Estimates from a network trained on simulations for materials that may not exist

Crystal & Functional & Remark & Hole barrier height [eV] \\
\hline
Sr5Si3/diamond (100) Schottky contact & ML-r²SCAN with HSE06 band edges & this method failed a lab check & 1.15 \\
Y5Si3/Ge (100) Schottky contact & ML-r²SCAN with HSE06 band edges & this method failed a lab check & 0.37 \\
V3Si on H-terminated diamond(001) & ML-r²SCAN with HSE06 band edges & this method failed a lab check & 0.52 \\
CaMg2/GaAs (100) Schottky contact & ML-r²SCAN with HSE06 band edges & this method failed a lab check & 0.96 \\
Nb3Sn on GaP(001) & ML-r²SCAN with HSE06 band edges & this method failed a lab check & 1.15 \\
Zr2Ga/H-terminated diamond (110) Schottky contact & ML-r²SCAN with HSE06 band edges & this method failed a lab check & 0.53 \\
Ta3B4/Si (111) Schottky contact, with segregated Sn & ML-r²SCAN with HSE06 band edges & this method failed a lab check & 0.63 \\
MgY/Ga2AsSb (110) Schottky contact & ML-r²SCAN with HSE06 band edges & this method failed a lab check & 0.39 \\